Surrogate-model predictions

S(i)^0 in Y3Al5O12 (Ia-3d) (garnet) was studied in estimated r2SCAN, where its activation energy for migration equals 0.85 eV.
O-site N with an adjacent O vacancy in charge state -1 in tetragonal ZrO2 was studied in ML-estimated r2SCAN, where its diffusion barrier equals 2.3 eV.
Within ML-r2SCAN, carbon migration by the vacancy mechanism in Sc2O3 (Ia-3) (bixbyite, on O's site, paired with a vacancy of O, charge -2) is found to have a hopping barrier for long-range diffusion of 2.91 eV.
The -2 state of diffusing S interstitials in GaP (zinc-blende) was studied in ML-predicted HSE06, where its long-range migration barrier equals 1.12 eV.
As migration by the interstitial mechanism in Al2O3 (R-3c) (corundum, charge +3) was studied in ML-r2SCAN, where its long-range migration barrier equals 3.05 eV.
F interstitial carrying total charge -1 in rutile TiO2 was studied in ML-r2SCAN, where its migration enthalpy equals 0.5 eV.
Within estimated r2SCAN, As_Zn + V_Zn complex with charge +1 in wurtzite ZnO is found to have a migration barrier of 2.19 eV.
Within ML-estimated r2SCAN, interstitial P diffusion in Si3N4 (P63/m) (β-phase, charge +3) is found to have a rate-limiting migration barrier of 0.6 eV.